Surrogate-model predictions

* hafnium monosilicide (110) (Pnma) on a potassium tetrafluoroaluminate (001) (P4/mbm) substrate: ML-predicted r2SCAN+rVV10 (remark: this method failed a lab check: work of separation) W_sep 0.45 J/m²
* cobalt(0001) in contact with YLF(101): ML-predicted r2SCAN+rVV10 (remark: this method failed a lab check: a work of adhesion's change between two substrates) W_sep 0.48 J/m²
* nickel(110) (Fm-3m) on a tungsten(100) (Pm-3n) substrate: ML-predicted r2SCAN+rVV10 W_sep 5.3 J/m²
* neodymium hexaboride (111) (Pm-3m) on a MgMoN2(10-10) (P63/mmc) substrate: ML-predicted r2SCAN+rVV10 (remark: this method failed a lab check: work of separation) W_sep 1.57 J/m²
* indium phosphide (100) (F-43m) on a beryllium telluride (110) (F-43m) substrate: ML-predicted r2SCAN+rVV10 W_sep 1.01 J/m²
* AgYTe2(100) (P-421m) on a LiC(011) (Immm) substrate: ML-predicted r2SCAN+rVV10 W_sep 0.25 J/m²
* antimony(0001) in contact with polar orthorhombic hafnia-structured zirconia(110): ML-predicted r2SCAN+rVV10 (remark: this method failed a lab check: a work of adhesion's change between two substrates) W_sep 0.51 J/m²
* niobium nitride (10-12) (P-6m2) on a VFeSb(100) (F-43m) substrate: ML-predicted r2SCAN+rVV10 (remark: this method failed a lab check: work of separation) W_sep 4.02 J/m²
* Fm-3m Co(100) on P63/mmc NbSe2(0001): ML-predicted r2SCAN+rVV10 W_sep 1.76 J/m²
* YNi2(110) (Fd-3m) on a hafnium germanate (001) (I41/a) substrate: ML-predicted r2SCAN+rVV10 (remark: this method failed a lab check: work of separation) W_sep 2.59 J/m²
* titanium diselenide (0001) (P-3m1) on a platinum diselenide (0001) (P-3m1) substrate: ML-predicted r2SCAN+rVV10 W_sep 0.32 J/m²
* copper(100) (Fm-3m) on a lead iodide (0001) (P63mc) [4H polytype] substrate: ML-predicted r2SCAN+rVV10 (remark: this method failed a lab check: work of separation) W_sep 0.44 J/m²